Rough figures, taken from calculations and perturbed at random.

Here the pair binding energy for neutral pair from neutral constituents (energy released on pairing) for a Si–C defect pair (Si$_{\mathrm{C}}$–C$_{\mathrm{Si}}$) in 4H-carborundum (P6$_3$mc, #186) is given by approximate HSE06 as 2.79 eV.
Note that the approximate r2SCAN+rVV10 with HSE06 band edges barrier height for electrons going from WSSe to CdCl$_2$ for a bilayer with CdCl$_2$ on top of WSSe is -0.16 eV.
Turning to diffusion of O-site S via O vacancies in θ-aluminium oxide (q=0) (remark: At the highest saddle the closed shell isn't the lowest electronic state), the approximate HSE06 maximum E$_{saddle}$ among steps that move the dopant amounts to about 3.71 eV.
For the barrier height for electrons going from GaS to HfNBr of HfNBr on GaS, approximate r2SCAN+rVV10 with HSE06 band edges yields about -0.54 eV.
In the case of a C–Au defect pair (C$_{\mathrm{Si}}$–Au$_{\mathrm{Si}}$) in diamond cubic elemental silicon (remark: at or just beyond a band edge in HSE06), the trap level E$_t$ − E$_v$ (2−/−) from approximate r2SCAN is 1.3 eV.
The approximate dielectric-dependent hybrid+SOC data give the barrier height for holes going from PbHfO$_3$ to Sr$_{0.5}$Pb$_{0.5}$HfO$_3$ for the PbHfO$_3$–Sr$_{0.5}$Pb$_{0.5}$HfO$_3$ heterointerface, pseudomorphic on SrZrO$_3$(001) as 0.0 eV.
With approximate r2SCAN, the pair binding energy for (B$_{\mathrm{Mg}}$–Ti$_{\mathrm{Mg}}$)$^{-}$ formed from B$_{\mathrm{Mg}}^{-}$ + Ti$_{\mathrm{Mg}}^{0}$ (energy released on pairing) for a Ti–B defect pair (Ti$_{\mathrm{Mg}}$–B$_{\mathrm{Mg}}$) in rock salt magnesium monoxide (remark: B_Mg–Ti_Mg can rearrange into a lower defect) is about 0.5 eV.
The short answer is that the approximate HSE06+SOC barrier height for electrons going from Si to Si$_{0.59375}$Ge$_{0.40625}$ for Si/Si0.59375Ge0.40625 on Si(110) is about 0.16 eV.
